Predictions of a model fitted to DFT for real and hypothetical materials (not calculations)

At the ML-r²SCAN+rVV10 level, the AlNaTe2(100) surface (space group I4/mcm) shows an average surface stress (f_xx + f_yy)/2 (positive in tension) of 0.4 N/m.

According to ML-r2SCAN, In4Hf8CN3 (space group P-3m1) has a bulk/shear modulus ratio of 1.6.

According to ML-r2SCAN, Pt9IrNi6 (space group Fm-3m) has a ZPVE of 28 meV per atom.

At the ML-r2SCAN level, BaY4S7 (space group Cm) shows a VB1–VB2 splitting of 0.35 eV.